| compound | space group | system | method | remark | result |
|---|---|---|---|---|---|
| Co3GeSe5 | P2/m | - | ML-r²SCAN | - | modulus of rigidity (G) 60 GPa |
| Ag4BrClF2 | Pmmn | - | ML-TASK | - | estimated VBM–CBM gap 1.61 eV |
| half-Heusler PtSbTb | - | point defect Br_Sb, growth conditions giving the lowest defect formation energy | ML-r2SCAN with HSE06 band edges | further charges may be stable | E_form (EF at midgap) 2.13 eV |
| Br6HgITl | P1, No. 1 | - | ML-r2SCAN+rVV10 | - | estimated VBM–CBM gap 1.72 eV |